Estimated by a model fitted to DFT

ML-estimated HSE predicts that Cu substituting for Hf neighboring P substituting for Hf (CuHf–PHf) in monoclinic HfO₂ has a pair binding energy (positive if bound) for neutral pair from neutral constituents of 4.34 eV.

ML-predicted HSE predicts that Ga on O's site next to interstitial H in tetragonal SrTiO3 in I4/mcm has a pair binding energy (positive if bound) for neutral pair from neutral constituents of 1.24 eV.

ML-predicted HSE gives B substituting for Si neighboring Li substituting for Si (BSi–LiSi) in α-quartz SiO₂ (remark: shallow levels aren't counted) a (2-/3-) triple acceptor level above the valence band of 4.64 eV.

surrogate HSE predicts that Ag on Ga's site next to As on Zn's site in InGaZnO4 in P2/m (an ordered alloy) (remark: shallow levels aren't counted) has a (+/0) donor level above the valence band of 2.34 eV.

ML-HSE gives Ga substituting for Cu neighboring Na substituting for Cu (GaCu–NaCu) in Cu₂O in Pn3̄m a pair binding energy (positive if bound) for EF at the CBM of 0.08 eV.

ML-r²SCAN predicts that N interstitial migration in LiTaO₃ in R3c (rhombohedral, singly positive) has a migration barrier of 1.26 eV.

ML-predicted HSE predicts that Mo on Al's site next to Ti on Al's site in wurtzite AlN in P63mc (remark: shallow levels aren't counted) has a (-/2-) double acceptor level above the valence band of 5.29 eV.

ML-HSE predicts that In on Si's site next to interstitial O in β-Si3N4 in P63/m has a pair binding energy (positive if bound) for In_Si[-] + Oᵢ[2-] -> (In_Si-Oᵢ)[3-] of -0.78 eV.

ML-HSE predicts that Lu substituting for Ga neighboring a N vacancy (LuGa–VN) in wurtzite GaN in P6₃mc has a pair binding energy (positive if bound) for Lu_Ga[0] + V_N[3+] -> (Lu_Ga-V_N)[3+] of 0.27 eV.

surrogate HSE gives N on O's site next to Sb on Ga's site in beta-Ga2O3 in C2/m a pair binding energy (positive if bound) for N_O[-] + Sb_Ga[0] -> (N_O-Sb_Ga)[-] of 0.34 eV.

estimated HSE predicts that S on C's site next to interstitial vanadium (V, which isn't a vacancy) in 4H-SiC in P63mc (remark: shallow levels aren't counted) has a (4+/3+) transition level above the valence band of 0.54 eV.

ML-estimated r²SCAN gives C interstitial migration in Si in Fd3̄m (diamond-cubic, doubly positive) a migration barrier of 0.78 eV.